At the ML-r²SCAN+D3 level, a-Sb₃₁As₂₁Te₄₈ (remark: a learned potential made the glass) shows a formation energy of 0.04 eV/atom.

According to ML-DFT-r2SCAN, a-Al₁₈Se₈₂ (remark: a learned potential made the glass) has a static dielectric constant ε0 of 8.9.

At the ML-HSE06, on the structure from r²SCAN+rVV10 level, GaCrO3 in R-3 shows an ε∞ (HSE06) of 4.46.

At the ML-HSE06 + SOC level, an In₀.₈₁₂₅Al₀.₁₈₇₅As₀.₅₆₂₅P₀.₄₃₇₅/In₀.₆₂₅Ga₀.₃₇₅As₀.₄₃₇₅P₀.₅₆₂₅ heterostructure, (110) orientation, at the in-plane lattice constant of GaAs (remark: this method failed a lab check) shows a valence band discontinuity ΔEv (positive if higher in In₀.₈₁₂₅Al₀.₁₈₇₅As₀.₅₆₂₅P₀.₄₃₇₅) of 0.05 eV.

At the ML-DFT-r2SCAN level, the a-SiO₂/a-HfO₂ interface with Dy–Tm oxide interlayer (cation ratio 75:25) (remark: a learned potential made the glass; this method failed a lab check; the HfO2 is largely crystalline) shows a Vt shift of -0.350 V.

According to ML-r²SCAN+rVV10, Mg₃S₂Se in Cc, No. 9 (at a temperature of 300 K) has an isotope-pure lattice thermal conductivity (LTC) of 13.6 W/(m K).

According to ML-r²SCAN+U, Mg₇SnV₂O₁₀ in C2/m, No. 12 has a predicted band gap of 1.19 eV.

According to ML-r²SCAN+rVV10, the (112) Bi₃AcTe₂Se₈ surface in C2/m, No. 12 (from the bulk band edges) has an ionization potential (IP) of 5.16 eV.

At the ML-r²SCAN with hybrid band edges level, La₀.₈Ga₀.₂O₁.₅ on ML WSe₂ (remark: a learned potential made the glass; this method failed a lab check) shows a conduction-band offset ΔEc (La₀.₈Ga₀.₂O₁.₅ minus WSe₂) of 2.84 eV.

According to ML-DFT-r2SCAN, the (110) CoIn₁₆Ge₁₅O₄₈ surface in P312, No. 149 has a γ_surf of 1.04 J m-2.

At the ML-DFT-r2SCAN level, the (111) TbPdGa₂ surface in Cmcm, No. 63 shows a γ_surf of 1.37 J m-2.

At the ML-r²SCAN+U+rVV10 level, Na₃Cu₂AuO₆ in C2/m, No. 12 shows an elastic shear modulus of 49.0 GPa.

According to ML-r²SCAN+rVV10 with HSE06 band edges, tetragonal MgSiAs₂(100) on top of hexagonal InN(101̄0) has a valence band discontinuity ΔEv (positive if higher in MgSiAs₂) of 0.89 eV.

According to an ML model of the study of adsorption in HSE06+D4 (starting from r²SCAN's structures), the (001) HfB₂Co surface in P4₂/mbc, No. 135 has a HSE06-D4 adsorption energy of CO of -2.60 eV.

At the ML-DFT-r2SCAN level, Fe₅₆P₃₀Ni₁₄ metallic glass (remark: a learned potential made the glass; the modulus is about 15% above a fully relaxed glass's) shows a modulus of elasticity in tension of 146 GPa.

At the ML-r²SCAN+rVV10 with HSE06 band edges level, C2/m Y2Si2O7(110) on P21/c HfO2(11-1) shows a valence band discontinuity ΔEv (positive if higher in Y₂Si₂O₇) of -0.59 eV.

According to ML-r²SCAN+rVV10, a-Si₂₉B₁₂C₄₂N₁₇ (density 2.854 g/cm³) (remark: a learned potential made the glass) has a modulus of elasticity in tension of 298 GPa.

According to ML-DFT-r2SCAN, the Fe–Y antisite pair in Y₇AlFe₈Si₁₂ in I4/mmm, No. 139 (charge: 0) has a swap energy ΔE_swap for two nearby atoms of 3.45 eV.

At the ML-r²SCAN+rVV10 level, the (021) ClSiSe₃ surface in P2₁/c, No. 14 shows a γ_surf of 0.16 J m-2.

According to ML-r²SCAN with HSE06 band edges, MgAg on an O-terminated diamond(110) substrate (remark: this method failed a lab check) has a barrier height ΦBn of 3.46 eV.

According to an ML model of a dielectric-dependent hybrid + SOC, β-Al0.25In0.25Ga1.5O3/β-Al1.25Ga0.75O3 on β-Ga2O3(010) (remark: this method failed a lab check) has a valence band discontinuity ΔEv (positive if higher in β-Al₀.₂₅In₀.₂₅Ga₁.₅O₃) of 0.07 eV.

According to ML-HSE06 + SOC, an InAs₁₋ₓSbₓ (x = 0.1875)/InSb heterostructure, (001) orientation, at the in-plane lattice constant of Al₀.₉₃₇₅Ga₀.₀₆₂₅Sb (remark: this method failed a lab check) has a conduction band discontinuity ΔEc (positive if higher in InSb) of 0.72 eV.

According to ML-r²SCAN with HSE06 band edges, Mg on Ga's site in BiGaTeO6 in P312 (in the growth that favours it most) (remark: further charges may be stable) has a defect formation energy at mid-gap of -0.27 eV.

At the ML-DFT-r2SCAN level, the neutral point defect V_C in C₉H₁₁CdClN₆O in P1̄, No. 2 (μ_C at the C-rich limit) shows an E_form of 0.26 eV.

At the ML-DFT-r2SCAN level, the (101) La₂PtCuSn₄ surface in Amm2, No. 38 shows a γ_surf of 0.86 J m-2.

According to ML-r²SCAN+rVV10, amorphous 64.9BaO-20.9Al₂O₃-14.2Ta₂O₅ (mol%) (remark: a learned potential made the glass) has a modulus of elasticity in tension of 57 GPa.

According to ML-r²SCAN+U and HSE06, ZnNiFe₄O₈ in R3m, No. 160 has an ε(0) of 14.6.

At the ML-DFT-r2SCAN level, the (11-20) surface of V4GaPN2 in P-6m2 shows a workfunction of 3.85 eV.

At the ML-DFT-r2SCAN level, Tb₃WO₆(BO₃) in P6₃, No. 173 shows an ε(0) of 14.8.

At the ML-DFT-r2SCAN level, strontium fluorosilicate in P4₂/mcm, No. 132 shows a K0 of 63 GPa.

According to ML-HSE06 + SOC, a Ge₁₋ₓSnₓ (x = 0.0625)/Si heterostructure, (001) orientation, at the in-plane lattice constant of Si₀.₂₈₁₂₅Ge₀.₇₁₈₇₅ (remark: this method failed a lab check) has a valence band discontinuity ΔEv (positive if higher in Ge₀.₉₃₇₅Sn₀.₀₆₂₅) of 0.82 eV.

According to ML-DFT-HSE06, Ca6Ac4Mg10As15 in Cmcm has a predicted band gap of 0.00 eV.